{"compound": "K2NO3", "space_group": "P21/c, #14", "method": "ML-DFT-r2SCAN", "Eb (electron polaron) [meV]": 313}
{"compound": "K3GdAs2S8", "space_group": "C2/c, #15", "method": "ML-r2SCAN+rVV10 and r2SCAN", "Eb (electron polaron) [meV]": 67}
{"compound": "CaAg2GeS4", "space_group": "I222, #23", "method": "ML-DFT-r2SCAN", "Eb (electron polaron) [meV]": 29}
{"compound": "Cu2CdSiCl4", "space_group": "I-42m, #121", "method": "ML-DFT-r2SCAN", "Eb (electron polaron) [meV]": 30}